Compound & Symmetry & Functional & Hole Fröhlich parameter αh \\
\hline
monoclinic BeB2S4 & No. 7 & ML-r2SCAN+rVV10 and r2SCAN & 0.37 \\
monoclinic HfPtO4 & No. 8 & ML-r2SCAN & 2.28 \\
monoclinic ScSe2S & No. 11 & ML-r2SCAN+rVV10 and r2SCAN & 0.89 \\
orthorhombic AgScZrSe4 & No. 74 & ML-r2SCAN & 0.84 \\
monoclinic Y2BeTe4 & No. 12 & ML-r2SCAN+rVV10 and r2SCAN & 0.86 \\
triclinic UH4C8O6 & No. 2 & ML-r2SCAN & 3.9 \\
cubic TlLaTe2 & No. 225 & ML-r2SCAN & 0.91 \\
monoclinic IrAsSe & No. 14 & ML-r2SCAN & 0.182 \\
orthorhombic KScHfS4 & No. 74 & ML-r2SCAN & 2.20 \\
triclinic Ba2LaGaS5 & No. 2 & ML-r2SCAN+rVV10 and r2SCAN & 3.10 \\
cubic Li9NS3 & No. 221 & ML-r2SCAN & 3.3 \\
AgYZrS4 & Imma & ML-r2SCAN & 1.31 \\
Mg3HfZr2N6 & C2/m & ML-r2SCAN & 1.28 \\
orthorhombic calcium pyroantimonate & No. 74 & ML-r2SCAN & 5.0 \\
cubic Na8SiSb4 & No. 227 & ML-r2SCAN+rVV10 and r2SCAN & 1.36 \\
Mg2Al2Te5 & Ia-3d & ML-r2SCAN+rVV10 and r2SCAN & 1.20 \\
triclinic C13H18N2O6 & No. 2 & ML-r2SCAN+rVV10 and r2SCAN & 6.1 \\
trigonal CdHCl & No. 157 & ML-r2SCAN+rVV10 and r2SCAN & 3.7 \\
orthorhombic Na2GeOS2 & No. 36 & ML-r2SCAN & 4.4 \\
cubic Rb2NaHoCl6 & No. 225 & ML-r2SCAN+rVV10 and r2SCAN & 10.9 \\
tetragonal MgSrTe2 & No. 115 & ML-r2SCAN+rVV10 and r2SCAN & 1.79 \\
orthorhombic vanadyl phosphate & No. 62 & ML-r2SCAN & 3.9 \\
rhombohedral Bi2Se2O & No. 160 & ML-r2SCAN+rVV10 and r2SCAN & 1.21 \\
trigonal CaPdTeO6 & No. 163 & ML-r2SCAN & 4.2 \\
monoclinic potassium orthovanadate & No. 15 & ML-r2SCAN & 14.5 \\
cubic yttrium trihydride & No. 198 & ML-r2SCAN+rVV10 and r2SCAN & 0.61 \\
Hg2ZnTe2F2 & P-4m2 & ML-r2SCAN+rVV10 and r2SCAN & 1.68 \\
tetragonal Cs3TiF7 & No. 127 & ML-r2SCAN & 18.0 \\
tetragonal Rb3HfF7 & No. 127 & ML-r2SCAN & 24.4 \\
triclinic PbTh2O2F8 & No. 2 & ML-r2SCAN+rVV10 and r2SCAN & 10.5 \\
orthorhombic Ba2MgAsP & No. 36 & ML-r2SCAN+rVV10 and r2SCAN & 1.22 \\
orthorhombic Li2InGaTe4 & No. 55 & ML-r2SCAN+rVV10 and r2SCAN & 0.87 \\